Machine-learning estimates, not calculations

When a complex of interstitial Fe and Sn at a site normally held by Si at nearest-neighbour separation in diamond cubic Si (space group Fd-3m) is calculated with ML-predicted HSE06 (remark: shallow levels aren't counted), the ε(+1/0) − E_V is 0.79 eV. We ran surrogate HSE06 on the nearest-neighbour configuration of Cu at an interstitial site and O at an interstitial site in monoclinic HfO2 (remark: shallow levels aren't counted) and found that its +2/0 thermodynamic level (from VBM) is 1.87 eV. We ran estimated HSE06 on the Cd_Ga substitutional defect next to the C interstitial in wurtzite GaN (remark: shallow levels aren't counted) and found that its energy of the +1/0 transition above the valence band top is 1.74 eV. When the first-neighbour pair formed by substitutional In on the B site and the As_B substitutional defect in bulk hexagonal BN is calculated with surrogate HSE06 (remark: shallow levels aren't counted), the ε(+2/+1) − E_V is 2.15 eV. We ran ML-estimated HSE06 on Cu on the Zr sublattice and F occupying one O site side by side in monoclinic ZrO2 (remark: shallow levels aren't counted) and found that its transition level above valence band (0/-1) is 1.71 eV. We ran ML-estimated HSE06 on the C_i defect paired with a single Si atom replacing In at nearest-neighbour distance in bixbyite In2O3 (remark: shallow levels aren't counted) and found that its transition level above valence band (+5/+3) is 1.17 eV. We ran estimated HSE06 on Fe at an interstitial site as a nearest neighbour of substitutional S on the O site in beta-Ga2O3 (remark: shallow levels aren't counted) and found that its transition level above valence band (+4/+2) is 1.12 eV. When an extra Cu atom between lattice sites and Be occupying one W site side by side in bulk 2H-WSe2 is calculated with ML-estimated HSE06 (remark: shallow levels aren't counted), the -2/-3 level relative to the VBM is 1.33 eV. When the nearest-neighbour pair of a single Cr interstitial and a vacancy on the As sublattice in zinc-blende GaAs is calculated with surrogate HSE06 (remark: shallow levels aren't counted), the transition level above valence band (+2/+1) is 0.09 eV. When Zr on Si's site next to interstitial vanadium (V, which isn't a vacancy) in α-quartz SiO2 (space group P3221) is calculated with surrogate hybrid DFT (HSE06) (remark: shallow levels aren't counted), the transition level above valence band (+1/0) is 5.28 eV. When B replacing a Si atom next to substitutional Y on the Si sublattice in β-Si3N4 (space group P63/m) is calculated with estimated HSE06 (remark: shallow levels aren't counted), the 0/-1 level, VBM-referenced is 1.12 eV. When substitutional Ga on the Al site as a nearest neighbour of Fe substituting for Al in θ-Al2O3 is calculated with surrogate HSE06 (remark: shallow levels aren't counted), the transition level above valence band (-1/-2) is 6.52 eV.